Surrogate-model predictions

Crystal	Symmetry	System	Method	Complex binding energy (Ca$_\text{Hf}^{×}$ + Cd$_\text{Hf}$′ -> (Ca$_\text{Hf}$–Cd$_\text{Hf}$)′, > 0 is attractive) [eV]
monoclinic HfO2	P21/c	Ca on Hf's site next to Cd on Hf's site	ML-predicted HSE06 hybrid DFT	1.04